Machine-learning estimates, not calculations

[surrogate HSE] MgO in Fm-3m, Ge on Mg's site next to interstitial Cu (remark: shallow levels aren't counted): (+1/-1) CTL below the CBM = 1.16 eV
[ML-estimated HSE] rhombohedral LaAlO₃ in R-3c, complex formed by B substituting for La and Be substituting for Al (remark: shallow levels aren't counted): (+2/+1) CTL below the CBM = 4.82 eV
[ML-HSE] alpha-quartz SiO₂, complex formed by K at an interstitial site and Li at an interstitial site (remark: shallow levels aren't counted): (+2/0) CTL below the CBM = 2.75 eV
[ML-predicted HSE] HfZrO₄ in Pc, complex formed by Te substituting for O and interstitial O, ordered mixed crystal (remark: shallow levels aren't counted): (-2/-4) CTL below the CBM = 0.19 eV
[ML-estimated HSE] 3C-SiC in F-43m, complex formed by Cl substituting for C and Cr substituting for C (remark: shallow levels aren't counted): (+3/+2) CTL below the CBM = 0.89 eV
[surrogate HSE] β-Ga₂O₃, complex formed by a Ga antisite on the O site and In substituting for Ga (remark: shallow levels aren't counted): (+3/+1) CTL below the CBM = 1.67 eV
[ML-predicted HSE] 2H-WS₂, complex formed by In substituting for W and O substituting for S (remark: shallow levels aren't counted): (-1/-2) CTL below the CBM = 0.94 eV
[ML-estimated HSE] alpha-GaN, complex formed by Ni at an interstitial site and Ni at an interstitial site (remark: shallow levels aren't counted): (+2/+1) CTL below the CBM = 1.88 eV
[estimated HSE] c-Si, complex formed by substitutional Bi and Cl at an interstitial site (remark: shallow levels aren't counted): (+2/0) CTL below the CBM = 0.53 eV
[ML-HSE] sinoite (Si₂N₂O), complex formed by C substituting for Si and P substituting for O (remark: shallow levels aren't counted): (+1/0) CTL below the CBM = 5.11 eV
[surrogate HSE] monoclinic ZrO₂, complex formed by Mo substituting for Zr and Na at an interstitial site (remark: shallow levels aren't counted): (+1/0) CTL below the CBM = 1 eV
[estimated HSE] theta-Al₂O₃ in C2/m, complex formed by Li substituting for Al and a vacancy on the Al sublattice (remark: shallow levels aren't counted): (+1/0) CTL below the CBM = 5.78 eV
[estimated HSE] wurtzite ZnO, complex formed by C substituting for O and N substituting for O (remark: shallow levels aren't counted): (+3/+1) CTL below the CBM = 1.29 eV
[ML-HSE] quartz-type GeO₂, complex formed by Ga substituting for Ge and Mn substituting for Ge (remark: shallow levels aren't counted): (-1/-2) CTL below the CBM = 0.69 eV
[ML-estimated HSE] zinc-blende SiGe in F-43m, O on Ge's site next to interstitial O, an ordered alloy (remark: shallow levels aren't counted): (+1/0) CTL below the CBM = 0.81 eV
[ML-predicted HSE] zincblende ZnS, complex formed by Sr substituting for Zn and C at an interstitial site (remark: shallow levels aren't counted): (-1/-2) CTL below the CBM = 0.68 eV
[surrogate HSE] Ge-I, complex formed by substitutional C and interstitial Ge (remark: shallow levels aren't counted): (+2/0) CTL below the CBM = 0.49 eV
[ML-HSE] bixbyite In₂O₃, complex formed by Be substituting for In and Li at an interstitial site (remark: shallow levels aren't counted): (+1/0) CTL below the CBM = 1.87 eV
[ML-estimated HSE] ZrSiO₄ in I4₁/amd, complex formed by Be substituting for Zr and Fe at an interstitial site (remark: shallow levels aren't counted): (+1/0) CTL below the CBM = 4.09 eV
[ML-estimated HSE] ZB InP, complex formed by Ga substituting for P and Se substituting for P (remark: shallow levels aren't counted): (0/-1) CTL below the CBM = 0.47 eV
[ML-predicted HSE] monoclinic HfO₂, complex formed by Se substituting for O and interstitial O (remark: shallow levels aren't counted): (0/-2) CTL below the CBM = 2.64 eV
[ML-HSE] HfSiO₄ in I4₁/amd, complex formed by Ag substituting for Hf and F substituting for O (remark: shallow levels aren't counted): (-2/-4) CTL below the CBM = 0.71 eV